Estimates from a network trained on simulations for possibly hypothetical materials (not simulated directly).

| Crystal | Symmetry | Theory | Volume-normalized absorption cross section of a small nanosphere in water (700–1350 nm) [μm²/μm³] |
|---|---|---|---|
| La6Sn2YTe3 | #12 | ML-r²SCAN | 7.7 |
| Ti13GaNi2Sn3Hg | #123 | ML-r²SCAN | 4.5 |
| Mn2RhZn | #225 | ML-r²SCAN | 5.5 |
| ScZr3Ca4 | Imm2 | ML-r²SCAN | 5.6 |
| Y2RhPtAl4 | Amm2 | ML-r²SCAN | 6.0 |
| V4Si2B4Ru14Rh5 | #127 | ML-r²SCAN | 2.4 |
| Ca3Fe2Si2N3 | #139 | ML-r²SCAN | 7.4 |
| La2ScInC | #123 | ML-r²SCAN | 5.2 |
| VZnGa | #194 | ML-r²SCAN | 4.1 |
| Ru2AuAl3 | P4/mmm | ML-r²SCAN | 7.8 |
| Ba4PtIr4 | P42/nmc | ML-r²SCAN | 4.8 |
| K3Ba6Te8Pt4 | #139 | ML-r²SCAN | 4.5 |